Estimates, from a fitted model

# ML-estimated Debye θ [K]; ML-estimated formation enthalpy [eV per atom]
V6FeSn6 is 363 -0.16
Cr2.6Co0.4 is 562 0.07
Ta3Ir4B4 (I-43m) is 278 -0.60
CaLa3Cr3.6Al0.4O12 is 554 -3.1
RbSb2O6 is 376 -1.7
Er0.5Dy0.5 (No. 194) is 181 -0.08
ZrSiCu2 is 388 -0.53
K2Hf2Mn2Zn6O15 is 392 -2.3
K9Ce2Cl15 is 209 -2.4
V4.08Nb16.32Ru5.7Ge3.9 is 416 -0.37
HoBi2 is 157 -0.67
Pd5Si2 (No. 15) is 314 -0.65
Cr0.39V0.61O2 is 485 -2.4
Eu2.99Y0.01Sb0.7Bi1.3 is 168 -1.2
YAl9Co2As4Rh2 is 390 -0.65
Mo4.07Re0.93Si3 is 441 -0.38
Ni6Te6C (No. 227) is 208 -0.16
Nb0.92Zr0.08 is 253 -0.03
CeCo4Sb12 is 298 -0.29
Mn4Si6.3Pt0.7 is 579 -0.36
ScInRh2 is 354 -0.9
K2Ge2Se4O is 171 -1.0
SrTbDyHoErNi5 is 213 -0.35
SiAg2HgS4 (Pmn21) is 206 -0.42
YbNi4Mg12 is 353 -0.14
Li4YbSi is 298 -0.27
P3Y5 is 332 -1.4
Ca0.8Eu0.2Co1.86As2 is 271 -0.64
AsIr is 290 -0.33
V3Os2Si3 is 430 -0.52
NaPd2Al is 267 -0.59
Sc4RuH6 is 526 -0.69